Output of a DFT surrogate (not simulated directly):

We ran ML-r2SCAN+rVV10 on amorphous 53Ga2O3-47Al2O3 (mol%) (remark: a learned potential made the glass) and found that its elastic modulus is 135 GPa.
When a-Te17Ge13Ga6S64 is calculated with ML-r2SCAN+D3 (remark: a learned potential made the glass), the energy of formation (E_form) is -0.18 eV atom⁻¹.